compound; method; remark; formation energy per atom [eV/atom]
Si₀.₄₉Y₀.₂₈Ta₀.₂₃Ox glass; ML-r2SCAN; a learned potential made the glass; -3.16
Y₀.₄₄Si₀.₄₂Al₀.₁₄Ox glass; ML-r2SCAN; a learned potential made the glass; -3.36
Ge–Si–Se glass (19 at.% Ge, 16 at.% Si and 65 at.% Se); ML-r²SCAN+D3; a learned potential made the glass; -0.28
Si-Al-Ti-O-N glass (cation ratio Si:Al:Ti = 74:21:5, N/(N+O) = 0.24); ML-r2SCAN; a learned potential made the glass; -2.44
Mg₀.₅₁Ga₀.₄₃Ta₀.₀₄Y₀.₀₂Ox glass; ML-r2SCAN; a learned potential made the glass; -2.57
amorphous Si45Th22Al21Sc12 oxide; ML-r2SCAN; a learned potential made the glass; -3.16
Ge–Te–S glass (46 at.% Ge, 47 at.% Te and 7 at.% S); ML-r²SCAN+D3; a learned potential made the glass; 0.02
SiMgLaOx glass (Si:Mg:La = 77:15:8); ML-r2SCAN; a learned potential made the glass; -2.98